These calculated values have been blurred a little, so none is exact.

What does approximate DFT (r2SCAN) give for the binding energy of the complex ((Sb_Ge–V_O)[+1] from Sb_Ge[+1] + V_O[0], positive if bound) of the antimony-vacancy pair (Sb_Ge–V_O) in rutile GeO₂ (P4₂/mnm, No. 136)? about 1.7 eV.
System: Ga on Mg's site next to Sc on Mg's site in MgO (Fm-3m); functional: approximate hybrid DFT (HSE06); binding energy of the complex (Fermi level at the conduction band minimum, positive if bound): 0.02 eV.
In the approximate hybrid DFT (HSE06) description of Ca on Ga's site next to N on O's site in β-Ga2O3 (C2/m), the binding energy of the complex (Fermi level at the host's own trapped hole's level, positive if bound) is about 0.9 eV.
With approximate hybrid DFT (HSE06), the binding energy of the complex (Fermi level at the conduction band minimum, positive if bound) for Sc on Zr's site next to interstitial H in monoclinic ZrO2 (P21/c) is -0.3 eV.
Result for F on S's site next to W on Mo's site in 2H-MoS2 (P63/mmc), approximate DFT (r2SCAN) level, binding energy of the complex ((F_S–W_Mo)[−1] from F_S[−1] + W_Mo[0], positive if bound): about -0.1 eV.
At the approximate hybrid DFT (HSE06) level, the binding energy of the complex (Fermi level at the conduction band minimum, positive if bound) for Al on Ga's site next to Ti on Ga's site in β-Ga2O3 (C2/m) is -0.4 eV.
The binding energy of the complex ((Al_Hf–Al_Hf)[0] from Al_Hf[0] + Al_Hf[0], positive if bound) for Al on Hf's site next to Al on Hf's site in monoclinic HfO2 (P21/c), according to approximate PBE0, is about 2.0 eV.
The binding energy of the complex ((Te_As–V_As)[+2] from Te_As[+1] + V_As[+1], positive if bound) for the tellurium-vacancy pair (Te_As–V_As) in zinc-blende AlAs (F4̄3m, No. 216) (remark: Te_As–v_As can rearrange into a lower defect), according to approximate DFT (r2SCAN), is -0.3 eV.
Question: For C on Si's site next to P on Si's site in beta-Si3N4 (P63/m), what is the binding energy of the complex ((C_Si–P_Si)[−3] from C_Si[−2] + P_Si[−1], positive if bound) in approximate PBE0? Answer: 0.82 eV.
Question: For the sulfur-vacancy pair (S_O–V_Hf) in monoclinic HfO₂ (remark: S_O–v_Hf can rearrange into a lower defect; the host may rearrange around v_Hf(-2)), what is the binding energy of the complex ((S_O–V_Hf)[−2] from S_O[0] + V_Hf[−2], positive if bound) in approximate PBE0? Answer: about 4.9 eV.
For the binding energy of the complex ((C_O–V_O)[+6] from C_O[+4] + V_O[+2], positive if bound) of C on O's site next to a vacancy of O in HfZrO4 (Pc, an ordered alloy) (remark: the host may rearrange around C_O–v_O(+6); C_O–v_O(+6) may not be converged; the host may rearrange around C_O(+4)), approximate PBE0 yields -0.6 eV.
Going by approximate hybrid DFT (HSE06), the binding energy of the complex (Fermi level at the conduction band minimum, positive if bound) for Zr on Ga's site next to interstitial O in β-Ga2O3 (C2/m) should be about 1.9 eV.
The predicted binding energy of the complex ((C_Al–N_O)[+4] from C_Al[+1] + N_O[+3], positive if bound) for the carbon-nitrogen pair (C_Al–N_O) in sapphire (Al₂O₃) (remark: C_Al–N_O(+4) has rearranged away from the named sites), using approximate hybrid DFT (HSE06), is about 2.7 eV.
